Approximate values: calculated results with some random noise added.

Density functional theory with approximate r²SCAN puts the E_m (3D, upper bound) for interstitial Au (Au_i) diffusion in polar orthorhombic hafnium(IV) oxide (1- charge state) (remark: In r2SCAN a form with the displaced host atom further from the guest, or the host further rearranged, lies up to 0.1 eV below the lowest compact form) at about 2.44 eV.
For interstitial Pd (Pd_i) diffusion in zinc monoxide (ZnO) (1+ charge state, unpaired electrons: 1), the E_m (3D, upper bound) at the approximate r²SCAN level of theory is 0.81 eV.
Method: approximate r²SCAN; property: E_m (3D, upper bound); structure: interstitial F (F_i) diffusion in rutile titanium(IV) oxide (1+ charge state) (remark: At the highest saddle the closed shell isn't the lowest electronic state); value: 2.51 eV.
Within the approximate r²SCAN approximation, the E_m (3D, upper bound) for Pd migration by the interstitial mechanism in HfO2 (Pca21, polar orthorhombic, charge +2) takes the value 3.79 eV.
The approximate r²SCAN functional places the E_m (3D, upper bound) for interstitial Ta (Ta_i) diffusion in corundum aluminum(III) oxide (5+ charge state) (remark: 1 of the search's elastic bands or relaxations gave no result, which could hide a lower path; In r2SCAN a form with the displaced host atom further from the guest, or the host further rearranged, lies up to 0.3 eV below the lowest compact form) at about 4.93 eV.
Approximate r²SCAN E_m (3D, upper bound) for Hf migration by the interstitial mechanism in Al2O3 (R-3c, corundum, charge +2): 3.28 eV.
The approximate r²SCAN prediction for the E_m (3D, upper bound) of interstitial Mg (Mg_i) diffusion in hexagonal lanthanum sesquioxide (2+ charge state) (remark: The lowest form's or the saddle's largest moves, in the smaller cell and then in HSE06, add up to over 0.8 Å, so HSE06's value is less sure) is 2.18 eV.
System: vacancy-assisted diffusion of substitutional Ga on Ti sites in C54 titanium disilicide; functional: approximate r²SCAN; E_m (3D, upper bound): 4.2 eV.
As for vacancy-assisted diffusion of substitutional S on As sites in ordered zinc-blende In0.5Ga0.5As (2+ charge state) (remark: The search reached its limit of time before it had tried every likely hop, so a lower path is likelier than usual; The guest and the vacancy have formal charges of one sign, so they may repel, and be kept together only by the definition), the E_m (3D, upper bound) with approximate r²SCAN comes out at about 2.64 eV.
For a system consisting of interstitial As (As_i) diffusion in tetragonal tin(II) oxide (1- charge state), the approximate r²SCAN E_m (3D, upper bound) is 1.61 eV.
For reference, the approximate r²SCAN E_m (3D, upper bound) for interstitial Au (Au_i) diffusion in α-quartz germanium(IV) oxide (1+ charge state) is about 1.19 eV.
Approximate r²SCAN puts the (1 0 0) in-plane migration barrier (upper bound) for Be migration by the vacancy mechanism in Al2O3 (C2/m, θ-phase, on Al's site, paired with a vacancy of Al, charge -4) (remark: The guest and the vacancy have formal charges of one sign, so they may repel, and be kept together only by the definition) at 3.0 eV.
